These calculated values have been blurred a little, so none is exact.

The approximate r²SCAN number for the migration barrier ΔEm in all three dimensions (upper limit) of Ni migration by the interstitial mechanism in BeO (P63mc, wurtzite, charge +2, unpaired electrons: 2) is about 1.30 eV.
We consider H(i) migration in nickel monosilicide (Pnma, orthorhombic), for which the approximate r²SCAN migration barrier ΔEm in all three dimensions (upper limit) is about 0.06 eV.
What does approximate r²SCAN give for the substitutional impurity energy on the gallium site in the second atomic plane of In0.5Ga0.5As, referenced to the principal interface site of Mg in place of Ga or In at the interface of In0.5Ga0.5As on InP(001) (1.43×10¹⁴ per cm²)? about 0.03 eV.
For a system consisting of a bilayer with PtSeS on top of PtSe2 (remark: this method failed a lab check: barrier for holes), the approximate r2SCAN+rVV10 with HSE06 band edges band offset VBM(bottom layer) − VBM(top layer) is about 1.08 eV.
